formula & space group & system & functional & κ-weighted median phonon speed [km s⁻¹] \\
\hline
CdSnTeO6 & R-3 & temperature: 300 K & ML-DFT-r2SCAN & 2.76 \\